Surrogate-model predictions

| formula | space group | system | theory | remark | result |
|---|---|---|---|---|---|
| alpha-Al2O3 | R-3c | pair made of a C atom occupying an O lattice site and a Cd atom occupying an Al lattice site | ML-predicted DFT-HSE06 | shallow levels aren't counted | (+3/+2) CTL above the VBM 2.44 eV |
| m-ZrO2 | - | pair made of an Al atom occupying a Zr lattice site and Be at an interstitial site | ML-DFT-HSE06 | - | binding energy for Al_Zr⁻¹ + Be_i⁺² → (Al_Zr-Be_i)⁺¹ (positive = bound) 1.36 eV |
| molybdenite (MoS2) | P6_3/mmc | pair made of a P atom occupying a S lattice site and a Se atom occupying a S lattice site | ML-estimated DFT-HSE06 | - | binding energy for neutral pair from neutral constituents (positive = bound) -0.04 eV |
| wurtzite ZnO | - | vacancy-mediated N diffusion on the O sublattice, 1- charge state | estimated DFT-HSE06 | - | migration barrier 2.78 eV |
| hexagonal GeO2 | - | pair made of a Ge antisite on the O site and Cr at an interstitial site | ML-DFT-HSE06 | - | binding energy for Ge_O⁺² + Cr_i⁺² → (Ge_O-Cr_i)⁺⁴ (positive = bound) -1.06 eV |
| BN | F-43m | Ga on B's site next to Mg on B's site | ML-DFT-HSE06 | - | binding energy for neutral pair from neutral constituents (positive = bound) 0.15 eV |
| zinc-blende InP | - | pair made of a Zr atom occupying an In lattice site and Li at an interstitial site | surrogate DFT-HSE06 | - | binding energy for neutral pair from neutral constituents (positive = bound) -0.32 eV |
| rhombohedral LaAlO3 | R-3c | C on La's site next to Sb on La's site | ML-DFT-HSE06 | - | binding energy for C_La⁻¹ + Sb_La⁰ → (C_La-Sb_La)⁻¹ (positive = bound) 1.48 eV |
| zinc-blende AlAs | F-43m | Ag on Al's site next to a vacancy of As | ML-predicted DFT-HSE06 | - | binding energy for Ag_Al⁻² + v_As⁻¹ → (Ag_Al-v_As)⁻³ (positive = bound) 0.63 eV |
| anatase TiO2 | - | vacancy-mediated Y diffusion on the Ti sublattice, 5- charge state | ML-estimated DFT-r2SCAN | - | migration barrier 2.23 eV |
| zinc-blende GaAs | - | vanadium hopping between interstitial positions, 3+ charge state | ML-predicted DFT-r2SCAN | - | migration barrier 1.28 eV |
| 4H-SiC | - | pair made of a Re atom occupying a C lattice site and K at an interstitial site | estimated DFT-HSE06 | shallow levels aren't counted | (+1/0) CTL above the VBM 2.46 eV |